Within ML-r²SCAN, LiCaAlF6 (LiCAF) (300 K) is found to have an isotopically pure lattice thermal conductivity of 4.6 W/(m K).
Y2Pd2GeNi (space group Amm2) was studied in ML-r²SCAN, where its plasma frequency equals 3.57 eV.
Within ML-PBE0, CsPbFeF6 (space group I4mm) is found to have an electronic permittivity of 2.51.
Within ML-r2SCAN and HSE06, La3CdScSe7 (space group P63) is found to have an electronic permittivity of 7.36.